Estimates for ideal, clean interfaces

C2/c NdB₃O₆(10-1) grown on Pbca PdS₂(001) by ML-estimated r2SCAN+rVV10 => separation work 0.37 J/m2
P6₃/mmc Zr(10-11) grown on P6₃/mmc La(0001) by ML-estimated r2SCAN+rVV10 => separation work 2.38 J/m2